compound & symmetry & theory & mass per unit volume [g/cm³] \\
\hline
Cs$_{4}$NaPa$_{3}$Se$_{8}$ & R-3m, rhombohedral & ML-r2SCAN+rVV10 & 5.94 \\
CsF (cesium fluoride) & Fm-3m, cubic & ML-r2SCAN0 & 4.55 \\
Ag$_{2}$In$_{2}$SiSe$_{6}$ & Cc, monoclinic & ML-HSE06 & 5.37 \\
Zr$_{4}$CoNi$_{2}$Ge$_{3}$ & Cmcm, orthorhombic & ML-r2SCAN & 7.67 \\
Zr$_{3}$Cu$_{13}$Ag$_{3}$Au & R-3m, rhombohedral & ML-r2SCAN & 9.6 \\
Ca5As4Sb4 & C2/m & ML-r2SCAN & 4.48 \\
Co4CuRhMo2 & P4/mmm & ML-r2SCAN & 9.9 \\
ordered In$_{0.75}$Ga$_{0.25}$Bi & I-42m, tetragonal & ML-r2SCAN+rVV10 & 7.25 \\
TlZn$_{2}$ & Imma, orthorhombic & ML-r2SCAN+rVV10 & 9.4 \\
ordered SnTe$_{0.2}$S$_{0.8}$ & C2/m, monoclinic & ML-PBEsol & 5.59 \\
CsNb$_{3}$CuTe$_{6}$Cl$_{8}$ & R3m, rhombohedral & ML-r2SCAN+rVV10 & 4.65 \\
Ga$_{3}$PtSbTe$_{4}$ & Pca2$_{1}$, orthorhombic & ML-r2SCAN+rVV10 & 6.75 \\